Properties predicted by machine learning for known or invented materials

ML-DFT-r2SCAN run on Ag2Se2Sr [I4_1/amd] finished: hole eff. mass = 0.84 m_0
ML-DFT-r2SCAN run on MoO4Si (011) surface [P-1] finished: E_vac − E_VBM = 5.97 eV